These calculated values have been blurred a little, so none is exact

polar orthorhombic hafnia in No. 29, diffusion of interstitial W, q = +2 by approximate r²SCAN => migration barrier (along [1 0 0]) 2.65 eV